ML estimates for real and hypothetical materials (not first-principles results)

## a-GaYSe (atomic ratio Ga:Y:Se = 12:6:82)
an ML model of a learned potential results
dens.: 4.36 g cm⁻³